formula, symmetry, functional, G [GPa]
Li2CrSiO7·3H2O, R3, ML-r2SCAN+rVV10, 17.0